Rough figures, taken from calculations and perturbed at random

approximate DFT-HSE06 gives vanadium migration by the interstitial mechanism in BN [P63/mmc] (hexagonal, charge +2, unpaired electrons: 3) a migration barrier (within the (0 0 1) plane) of 1.68 eV.